Within an ML model of the study of a defect (r²SCAN, against HSE06's band edges), Al on Si's site in SiC (P63mc) (remark: further charges may be stable) is found to have a defect formation energy E_f (E_F at midgap, most favorable chemical potentials) of 0.7 eV. Within ML-r²SCAN+U, Na2NpF6 (P321, no. 150) is found to have an electron effective mass m* of 46 m_e. Within ML-r²SCAN, La3Rh3O11 (Pn-3, no. 201) (remark: without LO-TO splitting) is found to have a highest phonon wavenumber at q = 0 (without LO–TO splitting) of 641 cm⁻¹. Within an ML model of the study of a defect (r²SCAN, against HSE06's band edges), an Al atom occupying a Ti lattice site (AlTi) in ZnTiO3 (zinc metatitanate) (R3c, no. 161) (remark: further charges may be stable) is found to have a defect formation energy E_f (E_F at midgap, most favorable chemical potentials) of 0.3 eV. Within ML-r²SCAN, a film of InMg on a-ZrO2 (remark: a learned potential made the glass) is found to have a work of separation with slabs frozen at the interface geometry of 1.7 J/m2. amorphous Fe63B21Zr16 was studied in ML-r²SCAN (remark: a learned potential made the glass; the modulus is about 15% above a fully relaxed glass's), where its elastic modulus equals 149 GPa. Within ML-r²SCAN+rVV10, 60ZnO–28SnO2–12MgO glass (mol%) (remark: a learned potential made the glass) is found to have an elastic modulus of 111 GPa. Within ML-HSE, Si0.52Y0.42Al0.06O0.955N0.537 glass (remark: a learned potential made the glass) is found to have a predicted energy gap including band tails of 4.4 eV. Within ML-r²SCAN+rVV10, monolayer antimonene on Bi(01-12) is found to have an unrelaxed interfacial cleavage energy of 0.3 J/m2. a-Dy0.9Hf0.1O1.55 on InAlAs2 was studied in ML-r²SCAN with hybrid band edges (remark: a learned potential made the glass; this method failed a lab check; 4f levels left out), where its electron injection barrier equals 1.6 eV. A vacant O site (VO) in Ca2ZrO4 (Pbam, no. 55) was studied in ML-r²SCAN with HSE06 band edges (remark: further charges may be stable), where its (+/0) level relative to the valence band maximum equals 4.2 eV. Within an ML model of the study of adsorption in HSE06 (starting from r²SCAN's structures), the (110) surface of WMoSi4 (P4/mmm) is found to have a ΔE_O* (HSE06) of -0.9 eV. a Cd(0001) coating on LiGaO2(010) was studied in ML-r²SCAN+rVV10 (remark: this method failed a lab check), where its ideal work of separation equals 0.8 J/m2. Within ML-r²SCAN, Na2SnO3 (sodium metastannate) (Pmmn, no. 59) (evaluated at temperature T = 300 K) is found to have an isotopically pure κ_ph of 7 W m⁻¹ K⁻¹. C18H20Li2O12 (P-1, no. 2) was studied in ML-HSE, where its ε_∞ equals 2.7. AsPSe2S (Pnma, no. 62) (evaluated at temperature T = 300 K) was studied in ML-r²SCAN+rVV10, where its isotopically pure κ_ph equals 1.2 W m⁻¹ K⁻¹. Within ML-r²SCAN, ScRh deposited on 6H-SiC(000-1) is found to have an interfacial energy of 1.7 J/m2. a (100)-oriented Ca12La6TeN13 surface (P2_1/c, no. 14) (from the bulk band edges) was studied in ML-HSE, where its ionization potential (IP) equals 2.8 eV. an In(101) coating on KTaO3(110) was studied in ML-r²SCAN+rVV10 (remark: this method failed a lab check), where its ideal work of separation equals 0.5 J/m2. Within ML-r²SCAN+rVV10 with HSE06 band edges, cubic ZnS(100) on top of MgSe2(100) is found to have a valence band offset E_v(ZnS) − E_v(MgSe2) of -0.6 eV. Within ML-HSE06 + SOC, an InAs/In0.1875Al0.8125As0.8125Sb0.1875 heterostructure, strained to InAs (001) (remark: this method failed a lab check) is found to have a valence band offset E_v(InAs) − E_v(In0.1875Al0.8125As0.8125Sb0.1875) of 0.0 eV. Within ML-r²SCAN, Co3W on amorphous HfO2 with 4.5 O/nm² between them (remark: a learned potential made the glass) is found to have a work of separation with slabs frozen at the interface geometry of 2.8 J/m2. Within ML-r²SCAN+rVV10 with HSE06 band edges, ML ZrSe2 supported on RhTe2 (remark: this method failed a lab check) is found to have an electron Schottky barrier of 0.3 eV. CuZn2GaS4 (Aem2, no. 39) was studied in ML-r²SCAN, where its predicted band-gap energy equals 1.6 eV. a Ti(10-10)/cubic CuAu(110) junction, fit 2 was studied in ML-r²SCAN+rVV10 (remark: this method failed a lab check), where its ideal work of separation equals 4.0 J/m2. a Ba0.5Pb0.5SnO3/Ba0.5Ca0.5HfO3 heterostructure, strained to PbHfO3 (001) was studied in an ML model of a dielectric-dependent hybrid + SOC (remark: this method failed a lab check), where its valence band offset E_v(Ba0.5Pb0.5SnO3) − E_v(Ba0.5Ca0.5HfO3) equals 0.4 eV. Pnma BaCl2(100) on P63/mmc Mg3BN3(10-12) was studied in ML-r²SCAN+rVV10 (remark: this method failed a lab check), where its ideal work of separation equals 1.0 J/m2. KNpTiO5 (C2/c, no. 15) was studied in ML-r²SCAN, where its effective mass (holes) equals 8 m_e. Within ML-r²SCAN+U, CaBi2FeO6 (R3, no. 146) (remark: without LO-TO splitting) is found to have a highest phonon wavenumber at q = 0 (without LO–TO splitting) of 566 cm⁻¹. an Ir(100) contact to BaZnOS(010) was studied in ML-r²SCAN+rVV10 with HSE06 band edges (remark: this method failed a lab check), where its electron Schottky barrier equals 1.1 eV. Within ML-DD-RSH-CAM, a vacant Se site (VSe) in LiGeSbSe3 (P2_1, no. 4) (remark: further charges may be stable) is found to have a (+/0) level relative to the valence band maximum of 0.6 eV. a Zn(0001) coating on N-terminated Ta2N(11−21) was studied in ML-r²SCAN+rVV10 (remark: this method failed a lab check), where its ideal work of separation equals 1.3 J/m2.